Estimated by a model fitted to DFT

Q: What does ML-r2SCAN+rVV10 give for NbAs(001) on top of Pd7Se4(010)?
A: The work of separation is 3.63 J/m².